A fitted model's guesses for known or invented materials.

Ca8PoS7 (space group R-3m) by ML-DFT (r2SCAN) -> electron effective mass 0.4 m_0